Estimated by a model fitted to DFT

| Formula | Symmetry | System | Theory | Result |
|---|---|---|---|---|
| zircon-type ZrSiO$_{4}$ | - | migration of the indium interstitial, charge state +1 | ML-estimated r2SCAN | migration barrier 0.18 eV |
| C | Fd-3m | vacancy of C next to interstitial Li | ML-estimated HSE06 | binding energy of the complex (neutral pair from neutral constituents, isolated defects minus complex) 7.14 eV |
| ZnS | F-43m | Co migration by the interstitial mechanism, zinc-blende, charge 0 | estimated r2SCAN | migration barrier 0.44 eV |
| cubic BAs | F-43m | S on As's site next to Si on B's site | estimated HSE06 | binding energy of the complex (S$_{\mathrm{As}}$ (q = +1) + Si$_{\mathrm{B}}$ (q = +1) ⇌ (S$_{\mathrm{As}}$-Si$_{\mathrm{B}}$) (q = +2), isolated defects minus complex) -0.53 eV |